Please note that all values here are machine-learned estimates of the indicated method's results, not actual calculations or measurements. Some random noise has been added.

Method: ML-HSE06; property: defect-pair binding energy (all species neutral, positive for attraction); structure: a single N interstitial and the H interstitial side by side in bulk hexagonal BN; value: 4.00 eV.
For the Al3Sc(111)-on-WSi2(001) (molybdenum disilicide structure) interface carrying 3.6e14 atoms/cm² of Cr (remark: not checked against measurements), the ML-r2SCAN relaxed work of separation (impurity left on the energetically preferred surface) is about 2.37 J/m².
The entry for an extra Al atom between lattice sites as a nearest neighbour of the Ru interstitial in SiGe, ordered as zinc blende (the real alloy is random) records the ML-HSE06 defect binding energy (pair and separate parts all uncharged, positive means bound) as 1.1 eV.
Using ML-HSE06, we find that the neutral complex binding energy for the H_i defect directly beside Pt on the Ge sublattice in germanium is 1.5 eV.
Result for the Zn interstitial at the interface between YRh5 and Ge(111) (remark: an idealized interface), ML-r2SCAN level, bulk-to-interface segregation energy: -2.2 eV.
For bixbyite Y2O3 containing Ti substituting for Y and the Ru_i defect as nearest neighbours, the ML-HSE06 neutral-pair binding energy is 1.44 eV.
The predicted segregation energy (energy change on moving the dopant from inside the semiconductor to its most stable interface site) for Na at an interstitial site at the junction of Hf and Si(110) (remark: an idealized interface), using ML-r2SCAN, is -1.5 eV.
The ML-HSE06 functional places the binding energy for Nb substituting for Ge in the first coordination shell of an interstitial Ru atom in Ge (Fd-3m) (remark: all defects neutral) at 2.0 eV.
ML-HSE06 | the 1NN complex of a single Ni interstitial with the W_Ge substitutional defect in germanium | pair dissociation energy (energy needed to split the neutral pair into isolated neutral defects) | 1.18 eV
Property: relaxed separation work (lower of the values for leaving the impurity on the film or on the substrate); system: Cu(111) on Ga2O3(100) (β-gallia structure) with 0.30 ML of C between them (remark: not checked against measurements); ML-r2SCAN value: 0.08 J/m².
Evaluating the pair binding energy (neutral charge states, negative if unbound) for the nearest-neighbour pair of Hf at an interstitial site and H substituting for O in wurtzite ZnO with ML-HSE06 gives about 0.8 eV.
With ML-HSE06, the overall binding energy for the Mg2V complex in Si (Fd-3m) (remark: all defects neutral) is 3.98 eV.
For the RuAl(110)/Re-ended ReB2(0001) (rhenium diboride structure) boundary decorated with 1.2e15 atoms/cm² of C (remark: not checked against measurements), we find the ML-r2SCAN film-substrate work of separation (including relaxation, with the impurity remaining on the surface where it is more stable) to be about 4.09 J/m2.
For an extra N atom between lattice sites at the interface between Lu and SiGe(001) (remark: an idealized interface), the bulk-to-interface transfer energy (dopant energy at the best interface site minus that in the semiconductor) at the ML-r2SCAN level of theory is -3.49 eV.
Note that the ML-r2SCAN dopant segregation energy (best interface site relative to the semiconductor interior, negative if the interface is preferred) for Sb on a host lattice site where Zr5Ge3 (Mn5Si3 type) meets Ge(110) (remark: an idealized interface) is -1.1 eV.
With ML-r2SCAN, the bulk-to-interface segregation energy for CaGe2 on Si(111) with interstitial N at the interface (remark: an idealized interface) is about -2.6 eV.
ML-r2SCAN predicts the interfacial segregation energy (energy at the preferred interface site, taking the semiconductor interior as zero) for Ga occupying one Si site placed at the LaSn3 (relaxed from COD 5910073)-on-Si(110) interface (remark: an idealized interface) to be about -1.2 eV.
